Estimates for ideal, clean interfaces

Pnma Ca3AsN(100) on P42/m PdS(110) by ML-r2SCAN+rVV10 → work of separation 1.35 J/m²
Pm-3m YMg(111) on Fd-3m LaPt2(111) by ML-r2SCAN+rVV10 → work of separation 3.19 J/m²
P213 CoSi(100) on Pm-3m VTc(110) by ML-r2SCAN+rVV10 → work of separation 4.6 J/m²
Pm-3m CuAu3(110) on C2/m Al2O3(100) by ML-r2SCAN+rVV10 (remark: this method failed a lab check: work of separation) → work of separation 0.71 J/m²
Cmce Ga(111) on top of R3m NiS(11-20) by ML-r2SCAN+rVV10 → work of separation 1.46 J/m²
Fm-3m Au(111) on top of I4/mcm Ta2Ni(101) by ML-r2SCAN+rVV10 → work of separation 4.01 J/m²
P4/mmm MnIr(112) on P4/nmm TaMoN(001) by ML-r2SCAN+rVV10 → work of separation 2.51 J/m²
P63/mmc Mg(10-11) on P-3m1 BaMg2P2(0001) by ML-r2SCAN+rVV10 (remark: this method failed a lab check: work of separation) → work of separation 0.76 J/m²